Surrogate-model predictions

compound, theory, remark, work of separation per unit area [J/m2]
trigonal La₂O₃(0001)/CdF₂(111) junction, surrogate r²SCAN+rVV10, -, 1.33
Ti₅Si₃(10-11)/In₂Si₂O₇(010) junction, surrogate r²SCAN+rVV10, this method failed a lab check: work of separation, 3.46